formula  symmetry  case  functional  defect formation enthalpy ΔH_f [eV]
Mg3Si6O9N4  P3, No. 143  neutral O monovacancy, O-rich limit  ML-r2SCAN  5.85
AgMgBeAlTe4  P3m1, No. 156  neutral Te monovacancy, Te-rich limit  ML-r2SCAN+rVV10  1.75